Values estimated by a neural network for possibly hypothetical materials

With ML-r²SCAN+rVV10 with HSE06 band edges, we obtain for P4/nmm TmOI(001) on I41/a CaMoO4(112) (remark: 4f levels left out) a valence offset (film less substrate) of 1.72 eV. Calculations on Fm-3m rubidium fluoride (100) on P4/nmm AgLaOS(001) with ML-r²SCAN+rVV10 with HSE06 band edges yield a valence offset (film less substrate) of -3.93 eV.